Machine-learning estimates, not calculations

a hexagonal Ti₃Al(0001)/hexagonal Ta₃AlC₂(0001) stack was studied in ML-estimated r2SCAN+rVV10, where its work of separation equals 4.91 J/m².
a monoclinic ZrS₃(001)/cubic Li₃NbO₄(110) stack was studied in ML-estimated r2SCAN+rVV10, where its work of separation equals 0.25 J/m².
Within ML-estimated r2SCAN+rVV10, an orthorhombic CdP₂(100)/cubic SnTe(110) stack is found to have a work of separation of 0.53 J/m².
Within ML-estimated r2SCAN+rVV10, a cubic ScPd₃(111)/cubic HfIr₃(111) stack is found to have a work of separation of 4.86 J/m².
Within ML-estimated r2SCAN+rVV10, a hexagonal ZrTe(101̄0)/tetragonal Nb₅Te₄(110) stack is found to have a work of separation of 0.46 J/m².
Within ML-estimated r2SCAN+rVV10, a trigonal SrMg₂Sb₂(0001)/tetragonal TlSe(100) stack is found to have a work of separation of 0.56 J/m².
Within ML-estimated r2SCAN+rVV10, a tetragonal InGaP₂(100) [zincblende (110)]/cubic PbF₂(110) stack is found to have a work of separation of 0.95 J/m².
a monoclinic MgV₂O₆(001)/cubic AlP(110) stack was studied in ML-estimated r2SCAN+rVV10, where its work of separation equals 0.71 J/m².
Within ML-estimated r2SCAN+rVV10, Fd-3m Ti2C(111) on P4/nmm BaHCl(001) (remark: this method failed a lab check: work of separation) is found to have a work of separation of 1.02 J/m².
a cubic Li₂S(111)/orthorhombic RuAl₂(001) stack was studied in ML-estimated r2SCAN+rVV10, where its work of separation equals 0.57 J/m².
Within ML-estimated r2SCAN+rVV10, a cubic PrMg(111)/cubic ScPt₃(111) stack is found to have a work of separation of 3.32 J/m².
Within ML-estimated r2SCAN+rVV10, a cubic PbF₂(110)/cubic Ge(100) stack is found to have a work of separation of 0.47 J/m².
Within ML-estimated r2SCAN+rVV10, a cubic Pd(100)/cubic AlP(110) stack (remark: this method failed a lab check: work of separation) is found to have a work of separation of 3.2 J/m².
Within ML-estimated r2SCAN+rVV10, Pnma ZrPtGe(001) on R-3m Bi(0001) is found to have a work of separation of 1.16 J/m².
P-3m1 PtS2(0001) on Pnma Ca2Sn(001) was studied in ML-estimated r2SCAN+rVV10, where its work of separation equals 1.1 J/m².
a cubic NbN(100)/orthorhombic BaZnF₄(010) stack was studied in ML-estimated r2SCAN+rVV10 (remark: this method failed a lab check: work of separation), where its work of separation equals 0.67 J/m².